ML-r2SCAN meta-GGA predicts that Ni8Al2Se [P4/mmm] has a smallest principal plasma frequency of 1.9 eV.
ML-r2SCAN meta-GGA gives La2Al7Ge2B2 [C2/c] a smallest principal plasma frequency of 2.1 eV.
ML-r2SCAN meta-GGA gives Zr2GeAs [R-3m] a smallest principal plasma frequency of 4.9 eV.
ML-r2SCAN meta-GGA gives MgSr6Al [P4/mmm] a smallest principal plasma frequency of 2.2 eV.
ML-r2SCAN meta-GGA gives Hf3Rh7Zn2 [R-3m] a smallest principal plasma frequency of 2.6 eV.
ML-r2SCAN meta-GGA predicts that Ba3Sr3Ca2 [Immm] has a smallest principal plasma frequency of 1.4 eV.
ML-r2SCAN meta-GGA predicts that Ca2HfPt4Ga3 [P-4m2] has a smallest principal plasma frequency of 1.9 eV.
ML-r2SCAN meta-GGA gives Y4Cu5In3 [Pm] a smallest principal plasma frequency of 2.3 eV.